Surrogate-model predictions for real and hypothetical materials (not first-principles results):

Within ML-r²SCAN+rVV10, monoclinic K₃Pa₂UAs₆ [C2/m] is found to have an effective mass of a hole (m*h) of 3.6 mₑ.
Within an ML model of the study of adsorption in HSE06+D4 (starting from r²SCAN's structures), the (1 0 -2) face of monoclinic Sr₃MgGe₂ [P2₁/c] is found to have a ΔE_O* (HSE06+D4) of -1.95 eV.